Estimated by a model fitted to DFT

According to ML-estimated r2SCAN+rVV10, SrNbO3(100)/TbAs(100) has a work of separation of 1.7 J/m².
According to ML-estimated r2SCAN+rVV10, Hf(0001) on TaC(001) (rock salt structure) (remark: this method has passed no lab check, and failed one on pairs that react) has a work of separation of 3.6 J/m².
According to ML-estimated r2SCAN+rVV10, the rock salt-structured NaCl(001)–Hf(0001) interface (remark: this method failed a lab check: a work of adhesion's change between two substrates) has a work of separation of 0.5 J/m².
According to ML-estimated r2SCAN+rVV10, InGaAs2(001) [zincblende (100)]/InP(110) has a work of separation of 0.8 J/m².